## Fe₄Tc₂Sn₃Ir (Cmmm)
ML-r2SCAN results
estimated band-gap energy: 0.00 eV

## Fe₃O₅ (Cmc2₁)
ML-r2SCAN+U results
bulk modulus B: 143 GPa

## SrNi₂Sn (R3̄m)
ML-r2SCAN results
bulk modulus B: 68 GPa

## GeSbTe (R3̄m)
ML-r2SCAN+rVV10 results
heat of formation: -0.01 eV atom⁻¹

## NiB on α-Ga2O3(0001)
ML-r2SCAN with HSE06 band edges results
remark: this method failed a lab check
n-SBH: 0.68 eV

## NiIn₄Fe₅ (Pmmn)
ML-r2SCAN results
unscreened plasma frequency: 4.26 eV

## Zr₂TiPd (Cmcm), vacancy-mediated Zr self-diffusion, path: the easiest
ML-r2SCAN on a learned potential's paths results
migration energy: 0.70 eV

## ordered CdTe₀.₂₅Se₀.₂₅S₀.₅ (I4̄), temperature: 300
ML-r2SCAN+rVV10 results
direction-averaged phonon thermal conductivity of the isotopically pure crystal at room temperature from the Boltzmann transport equation with r2SCAN: 4.2 W/m-K

## BaLa₂NbN₄ (Cmcm), (001)-oriented surface
ML-r2SCAN results
surface energy γ: 0.83 J m-2

## stack with a mixed oxide of thulium (75%) and gallium (25%) between amorphous SiO₂ and amorphous HfO₂
ML-r2SCAN results
remark: a learned potential made the glass; this method failed a lab check; the HfO2 is largely crystalline
threshold voltage shift: -0.182 V

## La₂Ni₃ on top of Cd₂SeTe(001)
ML-r2SCAN results
interface energy per unit area: -1.81 J m-2

## Am(BF4)2 (C2/m), at 300 K
ML-r2SCAN results
lattice thermal conductivity without isotope scattering: 1.28 W/m-K

## Cu₂Zn₂O₃ (Pca2₁), point defect V_O⁰, O-rich
ML-r2SCAN results
E_form: 2.97 eV

## Cu₂CdSiTeSe₃ (Cm), vacancy-mediated Cu self-diffusion, ion charge: 1, path: the easiest
ML-HSE06 on a learned potential's paths results
migration energy: 0.78 eV

## TbInCoRh (Cmcm)
ML-r2SCAN results
room-temperature resistivity: 45.5 μΩ-cm

## Bi₂MnI₈ (C2/m)
ML-r2SCAN+U results
bulk modulus B: 10.3 GPa

## AuCu₃ on top of diamond(111)
ML-r2SCAN with HSE06 band edges results
remark: this method failed a lab check
n-SBH: 4.20 eV

## Ti₂GeSeS (R3̄m)
ML-PBEsol results
room-temperature resistivity: 64 μΩ-cm

## LuNb3O9 (P21/m), (001) surface, from the bulk band edges
ML-HSE06 results
ionization potential: 8.24 eV

## Sn(100) on a BAsO₄(100) substrate
ML-r2SCAN+rVV10 with HSE06 band edges results
remark: this method failed a lab check
n-SBH: 0.47 eV

## LiScBeP2 (P3m1), P on Be's site
ML-r2SCAN with HSE06 band edges results
remark: further charges may be stable
(0/-1) charge transition level above the VBM: 0.65 eV

## LaOF (lanthanum oxyfluoride) (Pmmn), point defect V_O
ML-r2SCAN+rVV10 with HSE06 band edges results
remark: further charges may be stable
(0/-1) charge transition level above the VBM: 5.42 eV

## film of ZrS₂(0001) on Nb₂O₅(001)
ML-r2SCAN+rVV10 with HSE06 band edges results
VBO (film relative to the substrate): 2.02 eV

## film of CaO₂H₂(0001) on hexagonal CdS(0001)A
ML-r2SCAN+rVV10 with HSE06 band edges results
VBO (film relative to the substrate): -1.39 eV